Estimated by a model fitted to DFT

Within surrogate r2SCAN+rVV10, TaSe3 (001)/TiGa3 (112) is found to have an interfacial work of separation of 1.04 J/m2. Within surrogate r2SCAN+rVV10, PbClF (001)/tetragonal PbTiO3 (100) is found to have an interfacial work of separation of 0.79 J/m2. P42/mnm TaO2(110) on Im-3m Li(100) was studied in surrogate r2SCAN+rVV10, where its interfacial work of separation equals 1.86 J/m2. Fm-3m ZrN(100) on Cmcm Nb2B3(010) was studied in surrogate r2SCAN+rVV10, where its interfacial work of separation equals 5.26 J/m2. Be (10-11)/Ru (10-11) was studied in surrogate r2SCAN+rVV10, where its interfacial work of separation equals 4.97 J/m2. Ta2C (0001)/TaS2 (0001) was studied in surrogate r2SCAN+rVV10, where its interfacial work of separation equals 2.84 J/m2. CaTiO3 (001)/Cu3TaSe4 (110) was studied in surrogate r2SCAN+rVV10, where its interfacial work of separation equals 0.86 J/m2. Sr3SiO (100)/ScAlO3 (100) was studied in surrogate r2SCAN+rVV10, where its interfacial work of separation equals 1.2 J/m2. Within surrogate r2SCAN+rVV10, I4/mmm Pt2Si(100) on I4/mcm TlInSe2(211) (remark: this method failed a lab check: work of separation) is found to have an interfacial work of separation of 1.05 J/m2. Ni3Se2 (10-11)/CuGaO2 (01-12) was studied in surrogate r2SCAN+rVV10 (remark: this method failed a lab check: work of separation), where its interfacial work of separation equals 0.78 J/m2. Within surrogate r2SCAN+rVV10, Ta2C (0001)/Fe4N (111) is found to have an interfacial work of separation of 5.33 J/m2. Mo (110)/hexagonal BN (0001) was studied in surrogate r2SCAN+rVV10 (remark: this method failed a lab check: work of separation), where its interfacial work of separation equals 1.15 J/m2. Within surrogate r2SCAN+rVV10, CoSn2 (110)/VRh3 (111) is found to have an interfacial work of separation of 3.33 J/m2. Within surrogate r2SCAN+rVV10, P4/mmm CuAu(101) on Fm-3m YSe(100) is found to have an interfacial work of separation of 1.85 J/m2. R-3m CuAlO2(01-12) on Pm-3m KMgH3(110) was studied in surrogate r2SCAN+rVV10, where its interfacial work of separation equals 0.78 J/m2. Within surrogate r2SCAN+rVV10, Rh (100)/ThP (100) is found to have an interfacial work of separation of 3.86 J/m2. Within surrogate r2SCAN+rVV10, Rh(001) on ThO2(110) (fluorite structure) (remark: this method failed a lab check: a work of adhesion's change between two substrates) is found to have an interfacial work of separation of 1.62 J/m2. Within surrogate r2SCAN+rVV10, Pt (110)/Ba2ZnN2 (101) (remark: this method failed a lab check: work of separation) is found to have an interfacial work of separation of 2.09 J/m2. Within surrogate r2SCAN+rVV10, ScRh3 (111)/ZnF2 (101) (remark: this method failed a lab check: work of separation) is found to have an interfacial work of separation of 1.4 J/m2. Within surrogate r2SCAN+rVV10, Si3Ge (210) [diamond structure (310)]/AgBr (100) is found to have an interfacial work of separation of 1.11 J/m2. Th (100)/Nb3B4 (001) was studied in surrogate r2SCAN+rVV10, where its interfacial work of separation equals 3.34 J/m2. P6/mmm NbAu2(10-11) on P4/mmm TiAl(110) was studied in surrogate r2SCAN+rVV10, where its interfacial work of separation equals 3.4 J/m2. P-3c1 Mg4Nb2O9(0001) on F-43m ZnTe(111)A was studied in surrogate r2SCAN+rVV10, where its interfacial work of separation equals 0.69 J/m2. Within surrogate r2SCAN+rVV10, AlB2 (10-11)/PdAs2 (111) is found to have an interfacial work of separation of 2.1 J/m2.